Estimates for ideal, clean interfaces

## Sr2Nb5O9(001) deposited on PdCoO2(0001)
estimated r²SCAN+rVV10 results
ideal work of separation: 3.55 J/m2

## Al(110) deposited on Ca3SiO(001)
estimated r²SCAN+rVV10 results
remark: this method failed a lab check: work of separation
ideal work of separation: 1.53 J/m2

## P4/mmm CuAu(001) on Pm-3m SmRh(111)
estimated r²SCAN+rVV10 results
ideal work of separation: 3.35 J/m2

## Fm-3m Ni(100) on Fm-3m LiCl(100)
estimated r²SCAN+rVV10 results
remark: this method failed a lab check: work of separation
ideal work of separation: 0.56 J/m2

## Im-3m Nb(110) on F-43m CdS(111)A
estimated r²SCAN+rVV10 results
remark: this method failed a lab check: work of separation
ideal work of separation: 2.71 J/m2

## BaNbO3(111) deposited on Pd2Si(11-21)
estimated r²SCAN+rVV10 results
ideal work of separation: 3.06 J/m2

## Ac2O3(0001) deposited on Rb2PbCl6(111)
estimated r²SCAN+rVV10 results
ideal work of separation: 2.34 J/m2

## Cu(110) deposited on V3Si(100)
estimated r²SCAN+rVV10 results
ideal work of separation: 3.77 J/m2

## Pnma HfSi(110) on I4/mmm Gd2BiO2(001)
estimated r²SCAN+rVV10 results
ideal work of separation: 2.21 J/m2

## AlB2(10-12) deposited on LiF(100)
estimated r²SCAN+rVV10 results
remark: this method failed a lab check: work of separation
ideal work of separation: 0.55 J/m2

## LaTe(100) deposited on HfPdSn(100)
estimated r²SCAN+rVV10 results
remark: this method failed a lab check: work of separation
ideal work of separation: 1.83 J/m2

## NbAu2(10-11) deposited on Mo5Si3(100)
estimated r²SCAN+rVV10 results
ideal work of separation: 3.65 J/m2

## Rh2P(110) deposited on AuSn(0001)
estimated r²SCAN+rVV10 results
ideal work of separation: 2.39 J/m2

## RhSi(100) deposited on Mo2N(001)
estimated r²SCAN+rVV10 results
ideal work of separation: 2.89 J/m2

## InI(001) deposited on YOF(0001)
estimated r²SCAN+rVV10 results
ideal work of separation: 0.26 J/m2

## La2TiO5(100) deposited on CaF2(110)
estimated r²SCAN+rVV10 results
ideal work of separation: 1.3 J/m2

## I41md NbP(001) on Ia-3 In2O3(100)
estimated r²SCAN+rVV10 results
remark: this method failed a lab check: work of separation
ideal work of separation: 3.12 J/m2

## I4/mmm ZrH2(101) on Pnnm PtGe2(110)
estimated r²SCAN+rVV10 results
ideal work of separation: 1.77 J/m2

## HgF2(111) deposited on BeTe(111)B
estimated r²SCAN+rVV10 results
ideal work of separation: 1.84 J/m2

## MgB2(10-10) deposited on VP(10-10)
estimated r²SCAN+rVV10 results
ideal work of separation: 2.85 J/m2

## PdGa(100) deposited on BaHI(001)
estimated r²SCAN+rVV10 results
remark: this method failed a lab check: work of separation
ideal work of separation: 0.5 J/m2

## MgPd(110) deposited on Ba3SnO(110)
estimated r²SCAN+rVV10 results
ideal work of separation: 1 J/m2

## LiNbO2(0001) deposited on AgGaS2(103)
estimated r²SCAN+rVV10 results
ideal work of separation: 0.83 J/m2

## IrGe4(10-10) deposited on Ba3P4(010)
estimated r²SCAN+rVV10 results
remark: this method failed a lab check: work of separation
ideal work of separation: 1.39 J/m2